- ordered GeTe$_{0.5}$S$_{1.5}$ [I-4, no. 82]: ML-DD-r2SCANH with spin-orbit coupling predicted energy band gap 2.77 eV
- H$_{12}$C$_{6}$SeS$_{3}$N$_{2}$O$_{4}$ [P1, no. 1]: ML-DD-r2SCANH predicted energy band gap 4.93 eV
- MgO2 [Pa-3], N on O's site: ML-HSE (remark: further charges may be stable) ε(0/-) − E$_{v}$ 3.30 eV
- In$_{28.3}$Ca$_{8.3}$Al$_{5}$O$_{58.3}$ glass: ML-r2SCAN+rVV10 (remark: a learned potential made the glass) per-atom formation energy -2.19 eV/atom